Learned estimates of DFT results (not simulated directly):

We ran an ML model of a dielectric-dependent hybrid with spin–orbit coupling on β-In0.5Ga1.5O3/β-In0.25Ga1.75O3 on β-Al0.75Ga1.25O3(001) (remark: this method failed a lab check) and found that its CBM of the second layer relative to the first layer is 0.21 eV. When 6H-SiC(000-1) contacted by Ni<sub>2</sub>Ge is calculated with ML-r²SCAN with HSE06 band edges (remark: this method failed a lab check), the barrier height Φ<sub>Bn</sub> is 0.99 eV. We ran ML-DFT-HSE06 on Li<sub>7</sub>MnZn<sub>4</sub>In<sub>2</sub>BiTe<sub>10</sub> (space group No. 119) and found that its estimated energy gap is 1.16 eV. When Sr<sub>3</sub>SnSe<sub>4</sub> (space group No. 217) is calculated with ML-DFT-HSE06, the optical permittivity ε<sub>opt</sub> is 6.39. When Zr<sub>6</sub>RuRh (space group No. 139) is calculated with ML-DFT-r2SCAN, the incompressibility is 122 GPa. We ran ML-DFT-r2SCAN on Pd<sub>3</sub>Be<sub>2</sub>P (space group No. 148) and found that its plasma frequency ω<sub>p</sub> is 3.79 eV. When Ca<sub>3</sub>Nb<sub>7</sub>ZnSi<sub>3</sub>C<sub>3</sub>(210) surface (space group No. 62) is calculated with ML-DFT-r2SCAN, the surface formation energy is 1.71 J m-2. When Ce(001) on TiO2-ended SrTiO3(001) (cubic perovskite structure) is calculated with ML-r²SCAN+rVV10 (remark: this method failed a lab check), the ideal work of separation (W<sub>sep</sub>) is 2.53 J m-2.